Rough figures, taken from calculations and perturbed at random

Calculations on a nitrogen-on-carbon substitution next to a vacant carbon site in 4H-SiC with approximate DFT-HSE06 yield an E_b for neutral pair from neutral constituents (positive if bound) of 1.24 eV.
With approximate DFT-HSE06, we obtain for a hydrogen interstitial defect in 2H-MoS2 a (1+/0) charge transition level above the VBM of 1.11 eV.
Calculations on As on Si's site next to a vacancy of Si in alpha-quartz SiO2 (P3221) with approximate DFT-HSE06 (remark: As_Si–v_Si(-1) has rearranged away from the named sites; the host may rearrange around As_Si–v_Si(-1)) yield a (0/1-) charge transition level above the VBM of 3.23 eV.
With approximate DFT-r2SCAN, we obtain for Cu_i migration in wurtzite BeO (q = +1) a barrier to migration along the (0 0 1) plane of 0.71 eV.
Calculations on a lanthanum-on-hafnium substitution next to a sulfur-on-oxygen substitution in monoclinic HfO2 with approximate DFT-HSE06 (remark: La_Hf–S_O(+5) may not be converged; the host may rearrange around La_Hf–S_O(+3); the host may rearrange around La_Hf–S_O(+5); a level of La_Hf–S_O may be missing) yield a (5+/3+) charge transition level above the VBM of 1.23 eV.
With approximate DFT-HSE06, we obtain for a carbon-on-gallium substitution next to a carbon-on-gallium substitution in GaN an E_b for C_Ga (q = +1) + C_Ga (q = +1) + 3 e⁻ -> (C_Ga–C_Ga) (q = -1) (positive if bound) of 2.42 eV.
Calculations on an arsenic antisite on the gallium site next to a hydrogen interstitial defect in GaAs with approximate DFT-HSE06 yield an E_b for E_F at midgap (positive if bound) of 1.03 eV.
Calculations on a carbon-on-oxygen substitution next to a fluorine-on-oxygen substitution in bixbyite In2O3 with approximate DFT-HSE06 yield an E_b for C_O (q = +2) + F_O (q = +1) + 2 e⁻ -> (C_O–F_O) (q = +1) (positive if bound) of -0.42 eV.